These calculated values have been blurred a little, so none is exact.

The hole barrier from the lower sheet into the upper obtained with approximate r2SCAN+rVV10 with HSE06 band edges for GaTe/HfNCl bilayer (remark: this method failed a lab check: barrier for holes) is -2.04 eV.
Checked the approximate HSE06 with spin–orbit coupling shift of the electron barrier for Sb substituting for Si in plane 3 (site 1, 4 Si neighbors) at the a-Ti0.50Si0.50/Si interface, sample 14 (remark: the film changed) and got 0.04 eV.
Evaluating the hole barrier from the first layer into the second for La0.5Y0.5ScO3/Ba0.5Ca0.5TiO3 on La0.5Y0.5ScO3(001) with approximate dielectric-dependent hybrid with spin–orbit coupling gives -0.39 eV.
Our approximate r2SCAN estimate of the migration barrier (along [0 1 0]) for migration of the manganese interstitial in θ-Al2O3 (neutral, unpaired electrons: 3) is about 0.3 eV.
For a system consisting of the GaP/Al0.75Ga0.25As0.5625P0.4375 heterojunction, pseudomorphic on GaP(110), the approximate HSE06 with spin–orbit coupling electron barrier from the first layer into the second is about -0.5 eV.
Result for Sn for Si in plane 3 (site 1, with 4 Si as neighbours) at a contact of amorphous Mo0.33Si0.67 on Si, sample 3, approximate HSE06 with spin–orbit coupling level, segregation energy from the bulk: 0.1 eV.
The approximate HSE06 prediction for the metastable transition level below conduction band (+1/0) of N on O's site next to Si on Hf's site in HfO2 (Pca21) is about 4.20 eV.
As for C in Ir at 900 K, the segregation energy at the deepest site with approximate r2SCAN comes out at -1.72 eV.
This section concerns N on Ge's site next to Si on Ge's site in diamond-cubic Ge (Fd-3m), whose transition level above valence band (0/-1) in approximate HSE06 is about 0.14 eV.
Approximate r2SCAN+rVV10 with HSE06 band edges electron barrier for a film of I4_1md NbP(103) on R-3m GeSb2Te4(0001) (remark: this method failed a lab check: a barrier's change between two metals on one substrate): about 0.0 eV.
Approximate r2SCAN+rVV10 with HSE06 band edges electron barrier from the lower sheet into the upper for SnS2 on SnSe (remark: unreliable, as it has next to no gap): about -0.91 eV.
Estimated unrelaxed work of separation for 1L BiOI in contact with RuO2(110) (approximate r2SCAN+rVV10): about 0.74 J/m².
Turning to an antimony vacancy defect neighboring a substitutional silicon impurity at the antimony site in zinc-blende GaSb (F-43m, cubic) (remark: Si_Sb–v_Sb(-2) can rearrange into a lower defect; the host may rearrange around Si_Sb–v_Sb(-2); Si_Sb–v_Sb can rearrange into a lower defect), the approximate HSE06 transition level above valence band (0/-2) amounts to about 0.87 eV.
For Mg on Ga's site next to Mn on Ga's site in wurtzite GaN (P63mc), the binding energy (positive if they attract) (Mg_Ga(-1) + Mn_Ga(0) → Mg_Ga–Mn_Ga(-1)) expected from approximate r2SCAN is 0.5 eV.
Note that the approximate r2SCAN with HSE06 band edges electron barrier for an YAs/4H-SiC(0001) stack (remark: this method failed its lab check) is about 1.87 eV.
In this work, the binding energy (positive if they attract) (Ge_Zr(0) + Ta_Zr(+1) → Ge_Zr–Ta_Zr(+1)) for Ge on Zr's site next to Ta on Zr's site in monoclinic ZrO2 (P21/c) at the approximate PBE0 level is 0.12 eV.
Note that the approximate HSE06 binding energy (positive if they attract) (between neutral defects) for a substitutional silicon impurity at the gallium site neighboring a substitutional silicon impurity at the arsenic site in zinc-blende GaAs (F-43m, cubic) is 1.65 eV.
